Cs₂Sb₃As₃Te (P4/nbm, #125), Cl_Te defect, under the most favorable growth conditions for the defect by ML-r2SCAN+rVV10 with HSE06 band edges (remark: further charges may be stable) → formation energy with Fermi level in mid gap 0.70 eV
Zn3Rh2CeO8 (C2/m) by ML-r2SCAN → bulk modulus 167 GPa
Zr₃Nb/a-ZrO₂ interface, interfacial oxygen 7 nm⁻² by ML-r2SCAN (remark: a learned potential made the glass) → unrelaxed work of separation 3.25 J/m²
NaW₂O₂I₆ homobilayer by ML-r2SCAN+rVV10 (remark: this method failed a lab check) → work of separation 0.253 J/m²